Task: estimate the ML-r2SCAN+rVV10 result for ZrO2-SiO2-HfO2 glass (molar ratio 75:20:5) (remark: a learned potential made the glass).
Answer: density 5.08 g/cm³

Task: estimate the ML-DFT (r2SCAN) result for the (101) La2Pd2Ge surface (P4_2/mnm).
Answer: work function 2.87 eV

Task: estimate the ML-hybrid DFT (HSE06) result for the (210) half-Heusler TmNiBi surface (from the bulk band edges) (remark: 4f levels left out).
Answer: ionization energy 3.59 eV

Task: estimate the ML-DFT (r2SCAN) result for Ti3Si/amorphous SiO2 (remark: a learned potential made the glass).
Answer: unrelaxed work of separation 2.31 J/m²

Q: What does an ML model of a dielectric-dependent hybrid with spin–orbit coupling give for YAl0.5Sc0.5O3/KTa0.25Nb0.75O3, coherently strained to (001)-oriented Na0.5Ag0.5SbO3 (remark: this method failed a lab check)?
A: The electron barrier from the first layer into the second is -3.67 eV.

Q: What does ML-DFT (r2SCAN) give for Zn6AuSi5 (Cmmm)?
A: The plasma frequency is 6.88 eV.

Task: estimate the ML-DFT (r2SCAN) result for La3AmMo8O30 (Cc).
Answer: static permittivity 11.1

Task: estimate the ML-DFT (r2SCAN) result for ZrScSi4Ru2 (Cmm2).
Answer: plasma frequency 3.19 eV

Task: estimate the ML-RPBE result for the (001) SmTiO2Sb surface (P2_1).
Answer: adsorption energy of H by RPBE -0.16 eV

Task: estimate the ML-DFT (r2SCAN) result for NaGe (P6_3/mmc).
Answer: shear modulus 13.9 GPa

Task: estimate the ML-DFT (r2SCAN) result for Ra2(Si3O3N3)(OSiN) (P-1).
Answer: static permittivity 11.7

Q: What does ML-DFT (r2SCAN) give for Ga and In on each other's sites in In3GaN4 (P3221) (charge: 0)?
A: The energy to exchange two nearby atoms is -0.28 eV.

Q: What does ML-DFT (r2SCAN) give for Si3Rh (C2/m)?
A: The plasma frequency is 3.57 eV.

Task: estimate the ML-DFT (r2SCAN) result for TaIr6Be (Fm-3m).
Answer: shear modulus 184 GPa

Q: What does ML-hybrid DFT (HSE06) give for Ca2ZnZrS5 (Im-3m)?
A: The predicted band gap is 1.10 eV.

Task: estimate the ML-r2SCAN+rVV10 with HSE06 band edges result for a lithium-on-tellurium antisite in LiAlTe2 (P-4m2) (remark: further charges may be stable).
Answer: transition level above valence band (0/-1) 1.93 eV